crystal; symmetry; functional; volumetric mass density [g/cm^3]
Mg3RbFr2P3O12; Pna21, orthorhombic; ML-DFT (r2SCAN); 4.11
In4AuAg3Ca2; P-4m2, tetragonal; ML-DFT (r2SCAN); 7.33
CoNi7W12O48; P1; ML-DFT (r2SCAN); 5.82
Rb4LiSn8TeI2Br17; P1; ML-HSEsol; 4.43
AlCu7Y2; P-4m2, tetragonal; ML-DFT (r2SCAN); 6.81
Ta3Ti3P7; R3, rhombohedral; ML-DFT (r2SCAN); 7.28
Fe2Pd4SeO3; Cm; ML-DFT (r2SCAN); 7.82
Li2BaTlTe4; I4mm, tetragonal; ML-r²SCAN+rVV10; 5.99